Q: What does ML-r²SCAN give for NH4Zn8(PH4)I10 (space group Pm)?
A: The r2SCAN electronic dielectric constant is 3.95.

Q: What does ML-HSE06 give for CaHgP2Se6 (space group I4/m, tetragonal)?
A: The high-frequency dielectric constant ε∞ is 6.35.

Task: estimate the ML-r²SCAN result for Na2YNpO6 (space group P21/c, monoclinic).
Answer: high-frequency dielectric constant ε∞ 4.39

Q: What does ML-r²SCAN and HSE06 give for LiYbCl4 (space group I41/a, tetragonal)?
A: The high-frequency dielectric constant ε∞ is 3.12.

Q: What does ML-r²SCAN give for Pt2PuO4 (space group I41/a, tetragonal)?
A: The r2SCAN electronic dielectric constant is 11.1.

Task: estimate the ML-PBEsol+U result for Mn4CrPdPt2O14 (space group P-1, triclinic).
Answer: high-frequency dielectric constant ε∞ 12.8

Task: estimate the ML-r²SCAN result for Cd2Os(CO)6 (space group P-31m, trigonal).
Answer: high-frequency dielectric constant ε∞ 3.83

Task: estimate the ML-r²SCAN result for Be2Ga2O5 (space group Cm, monoclinic).
Answer: r2SCAN electronic dielectric constant 3.38

Q: What does ML-r²SCAN+U and HSE06 give for Sr3Mn3SeSO12 (space group Cmcm)?
A: The high-frequency dielectric constant ε∞ is 3.28.

Q: What does ML-r²SCAN give for Rb2SnTe3 (space group P213)?
A: The r2SCAN electronic dielectric constant is 5.21.

Q: What does ML-HSE06 give for RbLiTiF6 (space group P21/c)?
A: The high-frequency dielectric constant ε∞ is 2.10.

Q: What does ML-r²SCAN give for Rb3Fe2S4 (space group Pnma)?
A: The r2SCAN electronic dielectric constant is 4.54.

Task: estimate the ML-HSE06 result for SmYO3 (space group Pnma).
Answer: high-frequency dielectric constant ε∞ 3.92

Task: estimate the ML-r²SCAN+U and HSE06 result for CuFeO2 (space group R-3).
Answer: high-frequency dielectric constant ε∞ 5.40

Task: estimate the ML-HSE06 result for MnIn2F4 (space group I4/mmm, tetragonal).
Answer: high-frequency dielectric constant ε∞ 3.74

Q: What does ML-HSE06 give for Li2CdSn2Se6 (space group Cc, monoclinic)?
A: The high-frequency dielectric constant ε∞ is 5.53.

Task: estimate the ML-HSE06 result for Cs2Tl2P4Se9S3 (space group P-1, triclinic).
Answer: high-frequency dielectric constant ε∞ 5.17

Task: estimate the ML-HSE06 result for ZrHg2Pb3O9 (space group P-1).
Answer: high-frequency dielectric constant ε∞ 5.36

Q: What does ML-HSE06 give for Ba3CoCu2F12 (space group P2/m, monoclinic)?
A: The high-frequency dielectric constant ε∞ is 2.44.

Q: What does ML-r²SCAN give for Li6MoO6 (space group R-3m)?
A: The high-frequency dielectric constant ε∞ is 3.71.

Task: estimate the ML-PBEsol+U result for BaSr3Mn4Sb4I4 (space group P4/nmm, tetragonal).
Answer: high-frequency dielectric constant ε∞ 8.3

Q: What does ML-r²SCAN give for Sn3As4 (space group I-42m, tetragonal)?
A: The r2SCAN electronic dielectric constant is 15.6.

Q: What does ML-r²SCAN give for Mg6Ge2Si (space group Immm, orthorhombic)?
A: The r2SCAN electronic dielectric constant is 13.2.

Task: estimate the ML-r²SCAN+U and HSE06 result for Ca4Mn3AlO10 (space group Pm).
Answer: high-frequency dielectric constant ε∞ 4.22

Q: What does ML-r²SCAN give for NaYLu4Te6P2S6 (space group P1)?
A: The high-frequency dielectric constant ε∞ is 8.2.

Task: estimate the ML-r²SCAN result for Ag2BeSiSe4 (space group Pc, monoclinic).
Answer: r2SCAN electronic dielectric constant 6.78

Q: What does ML-HSE06 give for C11H15N5O3 (space group P-1)?
A: The high-frequency dielectric constant ε∞ is 2.78.

Q: What does ML-r²SCAN give for YAl2SbO7 (space group C2/c)?
A: The high-frequency dielectric constant ε∞ is 3.42.

Q: What does ML-HSE06 give for Mg14LiFeO16 (space group Pmmm)?
A: The high-frequency dielectric constant ε∞ is 3.13.

Task: estimate the ML-r²SCAN+U+rVV10 and HSE06 result for CrBr2 (space group Pnnm, orthorhombic).
Answer: high-frequency dielectric constant ε∞ 3.74

Task: estimate the ML-r²SCAN result for Mg2Be2Cd2Se3S3 (space group Imm2, orthorhombic).
Answer: high-frequency dielectric constant ε∞ 5.11

Q: What does ML-HSE06 give for CaSr2Te3 (space group P-3m1, trigonal)?
A: The high-frequency dielectric constant ε∞ is 5.48.